Estimated by a model fitted to DFT

Task: estimate the ML-DFT-r2SCAN result for vacancy-mediated Fe diffusion on the Zn sublattice in ZnO (1+ charge state).
Answer: migration barrier 1.71 eV

Q: What does surrogate DFT-r2SCAN give for Sb migration by the interstitial mechanism in GeO2 [P42/mnm] (rutile, charge +3)?
A: The migration barrier is 1.94 eV.

Q: What does ML-DFT-r2SCAN give for As hopping between interstitial positions in diamond-cubic C [Fd-3m, #227] (1+ charge state)?
A: The migration barrier is 4.52 eV.

Q: What does surrogate DFT-HSE06 give for Ga hopping between interstitial positions in ZnTe (1+ charge state)?
A: The migration barrier is 0.98 eV.